Estimated by a model fitted to DFT

## P-3m1 Ag2F(10-10) on P42/mnm SnO2(101)
estimated r2SCAN+rVV10 results
remark: this method failed a lab check: work of separation
work of separation: 1.6 J/m²